ML-hybrid DFT (HSE06) gives Pa_Te in strontium monotelluride (SrTe) in Fm-3m (remark: further charges may be stable) a transition level above valence band (0/-1) of 1.92 eV.

ML-r2SCAN+rVV10 with HSE06 band edges gives As_S in InCdAsS in R3m (remark: further charges may be stable) a transition level above valence band (0/-1) of 0.02 eV.

ML-r2SCAN with HSE06 band edges gives O_i in ZnLu2O4 in Pmn2_1 (remark: further charges may be stable) a transition level above valence band (0/-1) of 1.91 eV.

ML-hybrid DFT (HSE06) gives V_Bi in Bi2CuInZn4Se4S4 in I-4m2 (remark: further charges may be stable) a transition level above valence band (0/-1) of 0.23 eV.

ML-r2SCAN with HSE06 band edges predicts that N on C's site in C11H11N5O7 in P-1 (remark: further charges may be stable) has a transition level above valence band (0/-1) of 2.07 eV.

ML-hybrid DFT (HSE06) predicts that S_F in tilasite (CaMgAsO4F) (remark: further charges may be stable) has a transition level above valence band (0/-1) of 3.79 eV.

ML-r2SCAN with HSE06 band edges gives N_O in GaSc3O6 in R-3 (remark: further charges may be stable) a transition level above valence band (0/-1) of 2.21 eV.

ML-hybrid DFT (HSE06) gives Li_Cd in BeCd3Te4 in I-42m (remark: further charges may be stable) a transition level above valence band (0/-1) of 0.05 eV.

ML-r2SCAN with HSE06 band edges predicts that V_F in TlInSnF6 in I4_122 (remark: further charges may be stable) has a transition level above valence band (0/-1) of 2.68 eV.

ML-DD-RSH-CAM gives N_O in Pb10P4O13 in P-1 (remark: further charges may be stable) a transition level above valence band (0/-1) of 0.82 eV.

ML-r2SCAN with HSE06 band edges gives Zr_Sm in Sm2Hf3N6 in R-3c (remark: further charges may be stable; 4f levels left out) a transition level above valence band (0/-1) of 2.12 eV.

ML-hybrid DFT (HSE06) gives V_Cu in MnCu2O4 in Fdd2 (remark: further charges may be stable) a transition level above valence band (0/-1) of 0.82 eV.